Output of a DFT surrogate for possibly hypothetical materials.

ML-hybrid DFT (HSE06) predicts that AlLu₃N₂ (No. 194) has an estimated electronic band gap of 0.00 eV.

ML-hybrid DFT (HSE06) predicts that CsInTe2 (Pnma) has an estimated electronic band gap of 1.73 eV.

ML-hybrid DFT (HSE06) gives Ag4PbP12 (P3) an estimated electronic band gap of 0.91 eV.

ML-hybrid DFT (HSE06) gives CuRu2 (P4/nmm) an estimated electronic band gap of 0.00 eV.

ML-hybrid DFT (HSE06) predicts that CPTa₂ (No. 72) has an estimated electronic band gap of 0.00 eV.

ML-hybrid DFT (HSE06) predicts that C₂NaS₆Sn (No. 26) has an estimated electronic band gap of 0.91 eV.

ML-hybrid DFT (HSE06) gives AsBaIr (No. 129) an estimated electronic band gap of 0.00 eV.

ML-hybrid DFT (HSE06) gives Al₂S₂Te (No. 164) an estimated electronic band gap of 1.90 eV.